Rough figures, taken from calculations and perturbed at random

approximate HSE06 predicts that La on Hf's site next to N on O's site in polar orthorhombic HfO2 has a complex binding energy with E_F at the conduction band's bottom of -0.57 eV.
approximate HSE06 predicts that a chlorine atom occupying an oxygen site beside a C_Al substitution in α-Al2O3 (remark: C_Al–Cl_O can rearrange into a lower defect) has an energy gain upon C_Al(-1) + Cl_O(+1) → C_Al–Cl_O(0) of 1.61 eV.